Estimated by a model fitted to DFT

formula, symmetry, case, theory, remark, result
Ge-I, -, S on the Ge site next to a Zn atom occupying a Ge site, ML-estimated HSE06, -, binding energy of the complex formed via S_Ge(+2) + Zn_Ge(-2) → S_Ge–Zn_Ge(0) 1.73 eV
GeO2, P3121, "I hopping via vacancies, α-quartz, on O's site, paired with a vacancy of O, charge +1", ML-predicted HSE06, -, migration barrier 3.69 eV
monoclinic Ga2O3, -, Ba on the Ga site next to substitutional Mn on the Ga sublattice, ML-estimated HSE06, shallow levels aren't counted, transition level below conduction band (-1/-2) 0.75 eV
wurtzite GaN, P6₃mc, Ga-site Ca complexed with an interstitial vanadium atom, ML-HSE06, -, binding energy (positive if they attract) (Ca_Ga(-1) + vanadium_i(+3) → Ca_Ga–vanadium_i(+2)) 1.97 eV
monoclinic ZrO2, -, O interstitial beside N at an O site, surrogate HSE06, -, reaction energy gain for N_O(+1) + O_i(0) → N_O–O_i(+1) 2.19 eV
cubic Y2O3, Ia-3, complex of a Cl atom occupying an O site and a Hf_Y substitution, ML-predicted HSE06, shallow levels aren't counted, +1/0 thermodynamic level below the CBM 0.81 eV
4H-SiC, -, O_Si substitutional defect directly beside Bi on the C sublattice, ML-predicted HSE06, shallow levels aren't counted, ε(+2/+1) − E_V 0.39 eV
β-Si3N4, -, Ag on Si's site next to As on Si's site, estimated HSE06, -, association energy for Ag_Si(-3) + As_Si(-1) → Ag_Si–As_Si(-4) -0.92 eV
m-HfO2, -, Al_Hf-As_O complex, ML-estimated HSE06, -, Fermi-level-dependent binding energy at the host's own trapped hole's level 2.73 eV
fluorite CaF2, -, complex formed by a vanadium interstitial and a N interstitial, ML-estimated HSE06, shallow levels aren't counted, (3+/4+) level's depth below the conduction band minimum 7.74 eV
diamond (C), -, complex of one Cl atom in an interstitial position and Mg on the C sublattice at nearest-neighbour separation, ML-predicted HSE06, shallow levels aren't counted, charge transition level (+2/+1) below the conduction band minimum 5.17 eV
α-quartz SiO2, -, Sb on the Si sublattice directly beside B substituting for Si, ML-estimated HSE06, shallow levels aren't counted, thermodynamic 0/-2 level above the valence band 5.64 eV
rutile SnO2, -, F atom at an interstitial site beside substitutional C on the O sublattice, ML-estimated HSE06, shallow levels aren't counted, transition level above valence band (+4/+3) 1.05 eV
"Hf0.5Zr0.5O2 in hafnia's polar orthorhombic form, with Hf and Zr in alternate (001) planes", -, nearest-neighbour configuration of Zn substituting for Hf and a single Ti atom replacing Hf, ML-estimated HSE06, -, defect-pair binding energy for Ti_Hf(+2) + Zn_Hf(+1) → Ti_Hf–Zn_Hf(+3) 0.24 eV
wurtzite ZnO, -, Al occupying one Zn site and the Mn_i defect side by side, ML-predicted HSE06, -, pair binding energy for a Fermi level at the conduction band's bottom 0.03 eV
Al2O3, R-3c, "Sb migration by the interstitial mechanism, corundum, charge 0", ML-predicted r2SCAN, -, energy barrier for diffusion (excluding formation) 1.6 eV
wurtzite AlN, -, nearest-neighbour pair of the Fe-on-Al substitution and Br on the N sublattice, surrogate HSE06, shallow levels aren't counted, transition level above valence band (+2/+1) 1.77 eV
Si, -, "Cu atom at an interstitial site carrying total charge -1, diamond-cubic", ML-predicted r2SCAN, -, kinetic barrier to long-range diffusion 0.51 eV
LiTaO3, R3c, "migration of interstitial Sn, rhombohedral, charge +2", estimated HSE06, -, diffusion barrier 1.73 eV
bixbyite In2O3, -, F_O substitutional defect adjacent to the S-on-O substitution, ML-estimated HSE06, shallow levels aren't counted, ε(+5/+3) referenced to the valence band edge 0.53 eV
anatase TiO2, -, Ca replacing a Ti atom paired with F replacing an O atom, surrogate HSE06, shallow levels aren't counted, "+1/-1 level, VBM-referenced 1.18 eV"
GaAs, -, "0 state of As-site S with an adjacent As vacancy, zinc-blende", ML-estimated r2SCAN, -, activation energy for migration 2.56 eV
zinc-blende ZnTe, -, +1 state of interstitially diffusing Cr, ML-estimated r2SCAN, -, rate-limiting migration barrier 0.51 eV